Estimated by a model fitted to DFT

The (F_i + Na_Hf) complex in monoclinic HfO2 (space group P2_1/c) was studied in ML-estimated HSE (remark: shallow levels aren't counted), where its (2-/4-) CTL above the VBM equals 2.45 eV.